Estimated by a model fitted to DFT

crystal  system  method  remark  result
4H-SiC  complex of Sb at a site normally held by Si and interstitial C at nearest-neighbour separation  surrogate HSE06  -  reaction energy gain for Sb_Si(+1) + C_i(+1) → Sb_Si–C_i(+2) -0.75 eV
rock-salt MgO  zinc in place of one magnesium atom paired with interstitial iron  ML-HSE06  shallow levels aren't counted  transition level for +2/+1 relative to the VBM 2.8 eV